Predictions of a model fitted to DFT for known or invented materials (not simulated directly)

At the ML-r²SCAN level, amorphous In22.6Si9.3Ge5.2O62.9 (remark: a learned potential made the glass) shows a static relative permittivity ε_r of 12.
According to ML-r²SCAN, amorphous W59Sb27Zr14 oxide (remark: a learned potential made the glass) has a static relative permittivity ε_r of 12.